Estimates for ideal, clean interfaces

Q: What does ML-predicted r²SCAN+rVV10 give for F-43m CuI(110) on Fm-3m SrF2(110)?
A: The ideal work of separation (W<sub>sep</sub>) is 0.4 J/m2.

Q: What does ML-predicted r²SCAN+rVV10 give for Pnma SrRuO3(010) on Pmmn RuB2(001)?
A: The ideal work of separation (W<sub>sep</sub>) is 2.7 J/m2.